Estimated by a model fitted to DFT

Q: What does estimated HSE06 give for Sr at a site normally held by La directly beside C substituting for O in rhombohedral LaAlO3?
A: The binding energy (attraction positive) for C_O(+6) + Sr_La(-1) → C_O–Sr_La(+5) is 1.02 eV.

Task: estimate the ML-predicted HSE06 result for the nearest-neighbour configuration of Li on the Ga sublattice and Br substituting for O in beta-Ga2O3 [C2/m].
Answer: binding energy (Fermi level at the host's own trapped hole's level) 1.17 eV

Q: What does estimated HSE06 give for a complex of tin at a zirconium site and a F_i interstitial in baddeleyite (ZrO2)?
A: The reaction energy gain for Sn_Zr(0) + F_i(0) → Sn_Zr–F_i(0) is 0.06 eV.

Task: estimate the estimated HSE06 result for the nearest-neighbour pair of the Zn-on-Si substitution and interstitial Li in α-quartz SiO2 [P3221].
Answer: energy gain upon Zn_Si(-1) + Li_i(+1) → Zn_Si–Li_i(0) 1.72 eV

Task: estimate the estimated HSE06 result for a complex of Al in place of one Ga atom and a Cu atom at an interstitial site in zinc-blende GaAs.
Answer: binding energy (positive if they attract) (between neutral defects) 0.07 eV

Task: estimate the ML-predicted HSE06 result for a complex of the N_i defect and As occupying one N site at nearest-neighbour separation in wurtzite AlN [P63mc].
Answer: binding energy in the neutral charge state 0.61 eV

Task: estimate the ML-predicted HSE06 result for a nearest-neighbor pair of a vacant In site and C in place of one In atom in bixbyite In2O3 [Ia-3].
Answer: Fermi-level-dependent binding energy at the host's own trapped hole's level 0.76 eV

Q: What does surrogate HSE06 give for the V_Ga defect with substitutional In on the Ga site as its nearest neighbour in wurtzite GaN?
A: The energy lowering upon pairing, In_Ga(0) + v_Ga(0) → In_Ga–v_Ga(0) is 0.11 eV.

Q: What does estimated HSE06 give for the 1NN complex of a single Mn interstitial with a single Si vacancy in c-Si?
A: The pair binding energy at total charge -1 is 2.93 eV.

Q: What does estimated HSE06 give for Ti on Si's site next to interstitial C in 4H-SiC [P63mc]?
A: The binding energy (positive if they attract) (Ti_Si(0) + C_i(-2) → Ti_Si–C_i(-2)) is 1.52 eV.

Task: estimate the ML-predicted HSE06 result for B at a site normally held by La next to one Sb atom in place of a host La atom in hexagonal La2O3.
Answer: binding energy for all-neutral constituents 0.72 eV

Task: estimate the ML-HSE06 result for one Sn atom in place of a host Hf atom and substitutional Lu on the Hf site side by side in monoclinic HfO2.
Answer: neutral complex dissociation energy 0.15 eV